ML-r2SCAN meta-GGA predicts that MgZr2Ta22In8Pd2 [P4/mbm] has a shear modulus of 52 GPa.